Surrogate-model predictions

I41md NbAs(001) on Fm-3m LaS(100)
functional: surrogate r2SCAN+rVV10
separation work: 2.16 J m-2

monoclinic titanium monoxide (20-1)/Mn5Si3-type Y5Si3(10-10)
functional: surrogate r2SCAN+rVV10
separation work: 1.9 J m-2

body-centered tetragonal indium(101)/chalcopyrite copper aluminum ditelluride (001)
functional: surrogate r2SCAN+rVV10
remark: this method failed a lab check: work of separation
separation work: 0.35 J m-2

rhombohedral NaInS2(10-14)/cubic rubidium oxide (110)
functional: surrogate r2SCAN+rVV10
separation work: 0.79 J m-2

cubic CoGa(110)/orthorhombic barium germanate (001)
functional: surrogate r2SCAN+rVV10
remark: this method failed a lab check: work of separation
separation work: 0.57 J m-2

hexagonal cadmium selenide (11-20)/orthorhombic K2PtS2(001)
functional: surrogate r2SCAN+rVV10
separation work: 0.29 J m-2

tetragonal PdHg(101)/hexagonal aluminum diboride (0001)
functional: surrogate r2SCAN+rVV10
separation work: 2.78 J m-2

hexagonal cadmium(10-11)/cubic YbHg(100)
functional: surrogate r2SCAN+rVV10
separation work: 1.92 J m-2